ML-r²SCAN+rVV10 gives monoclinic MoO$_2$(010) grown on tetragonal PdS(110) (remark: this method failed a lab check) a work of separation of 0.66 J/m². ML-r²SCAN+rVV10 gives face-centered cubic Al(111) grown on rhombohedral RbLuSe$_2$(10$\bar{1}$4) (remark: this method failed a lab check) a work of separation of 0.55 J/m². ML-r²SCAN+rVV10 predicts that Fddd RuAl2(001) on P63/mmc Ru(10-10) (remark: this method failed a lab check) has a work of separation of 4.69 J/m². ML-r²SCAN+rVV10 gives monoclinic NdSe$_2$(100) grown on B1 HoN(100) (remark: this method failed a lab check) a work of separation of 0.62 J/m². ML-r²SCAN+rVV10 gives orthorhombic perovskite BaTiO$_3$(100) grown on rhombohedral La$_4$Ti$_3$O$_{12}$(10$\bar{1}$4) (remark: this method failed a lab check) a work of separation of 1.67 J/m². ML-r²SCAN+rVV10 predicts that D019 Ti$_3$Al(0001) grown on rutile-type RuO$_2$(101) (remark: this method failed a lab check) has a work of separation of 6.26 J/m². ML-r²SCAN+rVV10 gives cubic YPt$_3$(111) grown on anti-K2NiF4-type Ca$_4$Bi$_2$O(001), lattice match 2 (remark: this method failed a lab check) a work of separation of 1.63 J/m². ML-r²SCAN+rVV10 predicts that tetragonal K$_2$HgO$_2$(001) grown on cubic BaSnO$_3$(110) (remark: this method failed a lab check) has a work of separation of 0.35 J/m². ML-r²SCAN+rVV10 gives cubic KCl(110) grown on rhombohedral CdCl$_2$(0001) (remark: this method failed a lab check) a work of separation of 0.15 J/m². ML-r²SCAN+rVV10 predicts that tetragonal LuPO$_4$(100) grown on cubic CdSe(110) (remark: this method failed a lab check) has a work of separation of 0.57 J/m². ML-r²SCAN+rVV10 predicts that cubic SiC$_2$N$_4$(110) grown on rhombohedral Sb(0001) (remark: this method failed a lab check) has a work of separation of 0.16 J/m². ML-r²SCAN+rVV10 gives trigonal Te(10$\bar{1}$0) grown on tetragonal FeGa$_3$(001) (remark: this method failed a lab check) a work of separation of 1.52 J/m². ML-r²SCAN+rVV10 predicts that Pmc21 ScAlN2(010) [wurtzite (10-10)] on P-4m2 InGaP2(112) [zincblende (110)] (remark: this method failed a lab check) has a work of separation of 1.46 J/m². ML-r²SCAN+rVV10 gives trigonal SiO$_2$(10$\bar{1}$0) grown on rhombohedral RbHoSe$_2$(10$\bar{1}$4) (remark: this method failed a lab check) a work of separation of 1.30 J/m². ML-r²SCAN+rVV10 predicts that rhombohedral SnSb$_2$Te$_4$(0001) grown on tetragonal AlInAs$_2$(100) [zincblende (110)] (remark: this method failed a lab check) has a work of separation of 0.29 J/m². ML-r²SCAN+rVV10 gives fluorite-type PtIn$_2$(110) grown on monoclinic SrBi$_2$O$_4$(100) (remark: this method failed a lab check) a work of separation of 0.47 J/m². ML-r²SCAN+rVV10 gives Fm-3m MgS(100) on Fm-3m KF(100) (remark: this method failed a lab check) a work of separation of 0.40 J/m². ML-r²SCAN+rVV10 gives Cmcm Pd3Te2(010) on Pnma Ca3AsN(001), fit 2 (remark: this method failed a lab check) a work of separation of 1.64 J/m². ML-r²SCAN+rVV10 gives tetragonal WSi$_2$(101) grown on orthorhombic FeSe$_2$(010) (remark: this method failed a lab check) a work of separation of 1.66 J/m². ML-r²SCAN+rVV10 predicts that cubic PbS(100) grown on α-B$_6$O(10$\bar{1}$1) (remark: this method failed a lab check) has a work of separation of 1.90 J/m². ML-r²SCAN+rVV10 gives P-6m2 MoP(0001) on Pbcm PbO(100) (remark: this method failed a lab check) a work of separation of 1.38 J/m². ML-r²SCAN+rVV10 predicts that Fm-3m ThP(100) on Fd-3m C(100), fit 2 (remark: this method failed a lab check) has a work of separation of 3.03 J/m². ML-r²SCAN+rVV10 predicts that Fm-3m Mg2Sn(111) on I4/mmm SnF4(001) (remark: this method failed a lab check) has a work of separation of 1.59 J/m². ML-r²SCAN+rVV10 gives cubic BaF$_2$(111) grown on tetragonal ThOTe(001) (remark: this method failed a lab check) a work of separation of 0.26 J/m².